Neural-network predictions for known or invented materials:

| Compound | Theory | Remark | Valence band lineup (NaTaO3 measured from Ba0.5Sr0.5Hf0.25Ti0.75O3) [eV] |
|---|---|---|---|
| NaTaO3/Ba0.5Sr0.5Hf0.25Ti0.75O3 on YLuO3(001) | an ML model of a dielectric-dependent hybrid + SOC | this method failed a lab check | -0.18 |